ML-r2SCAN predicts that Ta5Zr5BCN8 (P-62m) has an electron-phonon resistivity at 300 K of 29.8 μΩ cm. ML-r2SCAN gives SmGe2Ga4 (Immm) an electron-phonon resistivity at 300 K of 25.3 μΩ cm. ML-r2SCAN gives Ti4Y4GeP3Se4 (R3m) an electron-phonon resistivity at 300 K of 49 μΩ cm. ML-PBEsol with spin–orbit coupling predicts that Y5GePdRuC (F-43m) has an electron-phonon resistivity at 300 K of 120 μΩ cm. ML-r2SCAN gives AuFe3N (Pm-3m) an electron-phonon resistivity at 300 K of 29.2 μΩ cm. ML-PBEsol predicts that Zr2MgAs2 (P4/mbm) has an electron-phonon resistivity at 300 K of 62 μΩ cm. ML-PBEsol predicts that Pt3Ni5 (P4/mmm) has an electron-phonon resistivity at 300 K of 3.90 μΩ cm. ML-r2SCAN gives Sr5Al9 (R-3m) an electron-phonon resistivity at 300 K of 41.8 μΩ cm. ML-r2SCAN gives Nb9Ti7BN14 (P1) an electron-phonon resistivity at 300 K of 48 μΩ cm. ML-PBEsol with spin–orbit coupling predicts that PtYSb (P-6m2) has an electron-phonon resistivity at 300 K of 37.5 μΩ cm. ML-r2SCAN gives Er4C2Cl5 (Immm) an electron-phonon resistivity at 300 K of 125 μΩ cm. ML-r2SCAN predicts that PbV3O4 (P-6m2) has an electron-phonon resistivity at 300 K of 25.8 μΩ cm. ML-r2SCAN gives Ti7Ge (Pm-3) an electron-phonon resistivity at 300 K of 146 μΩ cm. ML-r2SCAN predicts that Cu3Fe6GaSrN4 (P3m1) has an electron-phonon resistivity at 300 K of 72 μΩ cm. ML-PBEsol gives NiV8 (I4/mmm) an electron-phonon resistivity at 300 K of 32.8 μΩ cm. ML-r2SCAN gives Hf3GeC2 (P63/mmc) an electron-phonon resistivity at 300 K of 18.9 μΩ cm. ML-PBEsol predicts that Ni3Co4 (I4/mmm) has an electron-phonon resistivity at 300 K of 2.29 μΩ cm. ML-r2SCAN gives DyPtMg (Pnma) an electron-phonon resistivity at 300 K of 29.4 μΩ cm. ML-r2SCAN gives CaPd5Sb3 (Cmcm) an electron-phonon resistivity at 300 K of 62 μΩ cm. ML-r2SCAN gives RhNi3P4 (Pm) an electron-phonon resistivity at 300 K of 40.7 μΩ cm. ML-PBEsol with spin–orbit coupling predicts that Nb3PTe3 (P63/m) has an electron-phonon resistivity at 300 K of 107 μΩ cm. ML-r2SCAN predicts that GaTi2Si (P21/c) has an electron-phonon resistivity at 300 K of 33.3 μΩ cm. ML-PBEsol gives AgZr3N (Pm-3m) an electron-phonon resistivity at 300 K of 31.4 μΩ cm. ML-r2SCAN predicts that In3Sc8Ge4As6Se3 (R3m) has an electron-phonon resistivity at 300 K of 36.9 μΩ cm. ML-PBEsol gives MoNdSi (P63/mmc) an electron-phonon resistivity at 300 K of 65 μΩ cm. ML-PBEsol gives Mn2NbB4 (P43) an electron-phonon resistivity at 300 K of 31.3 μΩ cm. ML-r2SCAN predicts that Ir3Te8 (Im-3) has an electron-phonon resistivity at 300 K of 102 μΩ cm. ML-r2SCAN gives Ti3ZrAl2 (P-3m1) an electron-phonon resistivity at 300 K of 77 μΩ cm. ML-r2SCAN gives Zn5Co (Immm) an electron-phonon resistivity at 300 K of 17.3 μΩ cm. ML-r2SCAN predicts that Ca4Al3GeRu4 (P-62m) has an electron-phonon resistivity at 300 K of 54 μΩ cm. ML-PBEsol with spin–orbit coupling predicts that Sn2Cu2Sc (C2/m) has an electron-phonon resistivity at 300 K of 20.8 μΩ cm. ML-r2SCAN predicts that HoZn2 (Imma) has an electron-phonon resistivity at 300 K of 31.2 μΩ cm.